Surrogate-model predictions

surrogate HSE06 run on monoclinic HfO2, C atom occupying an O site next to Mn in place of one Hf atom finished: binding energy (attraction positive) for C_O(+4) + Mn_Hf(0) → C_O–Mn_Hf(+4) = 3.13 eV